# Surrogate-model predictions for materials that may not exist

[ML-r²SCAN] BiZnPd6 (space group P4/mmm, tetragonal): interband ε2 at 3 eV = 13.3